Surrogate-model predictions

## Tb(0001)/Sr2NI(0001)
ML-predicted r2SCAN+rVV10 results
remark: this method failed a lab check: work of separation
work of separation: 0.81 J/m²

## AgBr(100)/CaS(100)
ML-predicted r2SCAN+rVV10 results
work of separation: 1 J/m²